## tetragonal ScDySb in P4/nmm, no. 129, (001) face
ML-RPBE results
adsorption energy of NH by RPBE: -0.54 eV

## orthorhombic Bi4Pt4Ba3 in Imm2, no. 44, (010) face
an ML model of the study of adsorption in HSE06+D4 (starting from r²SCAN+rVV10's structures) results
adsorption energy of HCOO by HSE06+D4: -2.41 eV

## hexagonal SnGeC6 in P63mc, no. 186, (10-10) face
ML-r2SCAN results
adsorption energy of NH3 by r2SCAN: -0.91 eV

## monoclinic titanium tritelluride (TiTe3) in P21/m, no. 11, (201) face
ML-r2SCAN results
adsorption energy of OOH by r2SCAN: 3.79 eV

## Co2Ni in P21/m, (001) surface
ML-RPBE results
adsorption energy of O by RPBE: 0.24 eV

## monoclinic Y10Si3Se7 in C2/m, no. 12, (40-1) face
an ML model of the study of adsorption in HSE06+D4 (starting from r²SCAN's structures) results
adsorption energy of H by HSE06+D4: -0.13 eV

## tetragonal Os2BaB2 in I4/mmm, no. 139, (112) face
ML-RPBE results
adsorption energy of O by RPBE: -1.04 eV

## tetragonal NbHf2O6 in P42/mnm, no. 136, (201) face
ML-RPBE results
adsorption energy of C by RPBE: 3.94 eV

## cubic PmPo in Fm-3m, no. 225, (100) face
ML-RPBE results
adsorption energy of OOH by RPBE: 2.36 eV

## orthorhombic SnCoTe in Pbca, no. 61, (121) face
ML-BEEF-vdW, on RPBE's structures results
adsorption energy of OOH by BEEF-vdW: 3.45 eV

## tetragonal Zn2LaGe2 in P4/nmm, no. 129, (102) face
an ML model of the study of adsorption in HSE06 (starting from r²SCAN's structures) results
adsorption energy of O by HSE06: -0.80 eV

## orthorhombic Zn4Ta4Ba6Ge9 in Pmc21, no. 26, (211) face
ML-r2SCAN results
adsorption energy of CO by r2SCAN: -2.11 eV